Estimates for ideal, clean interfaces

ML-estimated r2SCAN+rVV10 gives BaMoO₄(001) (I4₁/a)/InGaAs₂(001) (P4̄m2) [zincblende (100)] a work of separation of 0.74 J/m².